Surrogate-model predictions

When tetragonal Fe<sub>2</sub>B(101) deposited on bcc W(110) is calculated with ML-predicted r2SCAN+rVV10, the interfacial work of separation is 5 J m⁻².